Neither calculated nor measured, every value below is a machine-learned model's estimate of what the named method would find. Some random noise has been added.

Applied to the nearest-neighbour configuration of Bi substituting for Hf and the Te-on-O substitution in HfSiO4, surrogate HSE06 gives the neutral-pair binding energy as about 0.6 eV.
System: the Ti interstitial immediately neighbouring P occupying one Al site in LaAlO3; functional: surrogate HSE06; binding energy (separated minus paired, all defects neutral): about 1.7 eV.
Q: What is the surrogate HSE06 pair binding energy (neutral charge states, negative if unbound) for a complex of one W atom in place of a host Y atom and one Li atom in place of a host Y atom at nearest-neighbour separation in Y2O3 (Ia-3)? A: 3.0 eV.
If surrogate HSE06 is used for the first-neighbour pair formed by an interstitial Hf atom and the H interstitial in hexagonal La2O3, the resulting neutral-pair binding energy is 1.95 eV.
The surrogate HSE06 data give the pair binding energy (neutral charge states, negative if unbound) for Sn on the W sublattice and one O atom adsorbed on the sheet in adjacent positions in the monolayer WSe2 lattice as 1.2 eV.
Within the surrogate HSE06 approximation, the pair binding strength (energy by which the neutral pair lies below its separate neutral constituents) for the Au-on-B substitution as a nearest neighbour of the H interstitial in BN (F-43m) takes the value about 4.10 eV.
Turning to bixbyite In2O3 with an extra Cl atom between lattice sites sitting right next to the Au_i defect (remark: all defects neutral), the surrogate HSE06 binding energy amounts to 1.43 eV.
Property: pairwise binding energy; system: CdTe with the Cr interstitial sitting right next to Fe occupying one Cd site (remark: all defects neutral); surrogate HSE06 value: about 2.3 eV.
The short answer is that the surrogate HSE06 neutral complex binding energy for an interstitial H atom as a nearest neighbour of one C atom in place of a host Te atom in zinc-blende CdTe is about 2.9 eV.
If you need the neutral-state binding energy for a complex of the Bi-on-O substitution and Bi at a site normally held by O at nearest-neighbour separation in cuprite Cu2O, surrogate HSE06 gives -0.3 eV.
The surrogate HSE06 prediction for the binding energy (separated minus paired, all defects neutral) of quartz-type GeO2 containing a vacancy on the O sublattice and substitutional Cd on the Ge site as nearest neighbours is 5.0 eV.
With exchange and correlation described by surrogate HSE06, the pairing energy (isolated neutral defects minus neutral pair, positive if bound) for a single Si vacancy next to a single Ca atom replacing Zr in ZrSiO4 (I41/amd) is 3.4 eV.
In this work, the neutral-state binding energy for substitutional Mg on the W site paired with the Ru interstitial at nearest-neighbour distance in WSe2 (P63/mmc) at the surrogate HSE06 level is 1.6 eV.
At the surrogate HSE06 level, the pair binding energy (energy of the isolated neutral defects minus that of the neutral pair) for wurtzite ZnO containing Mn at an interstitial site and a single Ni atom replacing Zn as nearest neighbours is 2.32 eV.
The surrogate HSE06 value of the binding energy (cost of moving the two defects far apart, all species neutral) for interstitial H adjacent to a single Pt interstitial in TiO2 (P42/mnm) is 0.6 eV.
[surrogate HSE06] The neutral-pair binding energy for the nearest-neighbour pair of one C atom in an interstitial position and substitutional In on the Ca site in CaF2 is about 4.9 eV.
Next is S on the O sublattice and Sb at a site normally held by Mg side by side in rock-salt MgO, where surrogate HSE06 puts the pair binding energy (neutral charge states, negative if unbound) at 0.0 eV.
